1. (100)-oriented Sc2Ir5SiB2 surface in No. 127: ML-DFT (r2SCAN) surface energy 2.39 J m⁻²